ML estimates for real and hypothetical materials:

amorphous Si86Ir10Y4 oxynitride with 52% N was studied in ML-r2SCAN+rVV10 (remark: a learned potential made the glass), where its modulus of elasticity equals 160 GPa.